Values estimated by a neural network for possibly hypothetical materials (not calculations):

- triclinic SrMg2Tl3Si9As11 (space group P-1): ML-r2SCAN+rVV10 electron effective mass 0.47 electron masses
- tetragonal CaYAlO4 (space group I4mm): ML-r²SCAN electron effective mass 0.63 electron masses
- AlGe3N5 (space group Cmc21): ML-r²SCAN electron effective mass 0.29 electron masses
- monoclinic Ba2TeO2(PO4)2 (space group C2/m): ML-r²SCAN electron effective mass 1.41 electron masses
- cubic Nb2W2O11 (space group Im-3m): ML-r²SCAN electron effective mass 0.40 electron masses
- trigonal Rb2LiRhBr6 (space group P-3m1): ML-r2SCAN+rVV10 electron effective mass 1.20 electron masses
- cubic ordered Ba1.5Sr0.5ZrReO6 (space group Pn-3m): ML-r2SCAN, without spin-orbit coupling, over all directions electron effective mass 0.72 electron masses
- rhombohedral RbRhSe2 (space group R-3m): ML-r²SCAN electron effective mass 0.36 electron masses
- monoclinic CuAu2InO6 (space group C2/c): ML-r2SCAN+U electron effective mass 2.9 electron masses
- monoclinic C5H13NO7 (space group P21): ML-HSE06 with spin-orbit coupling where it matters, over all directions electron effective mass 5.8 electron masses
- PdMoO4 (space group P-6): ML-r²SCAN electron effective mass 3.7 electron masses
- orthorhombic In2SnO5 (space group Pnma): ML-r2SCAN+rVV10 electron effective mass 0.198 electron masses
- triclinic Ba3Cr2O7 (space group P-1): ML-r2SCAN+U electron effective mass 16.9 electron masses
- tetragonal Al4ZnSn2TeSe8 (space group I4/m): ML-r2SCAN+rVV10 electron effective mass 0.60 electron masses
- LiZn3GaS5 (space group P1): ML-r²SCAN electron effective mass 0.249 electron masses
- hexagonal NaHg2O2Cl (space group P6222): ML-r²SCAN electron effective mass 0.50 electron masses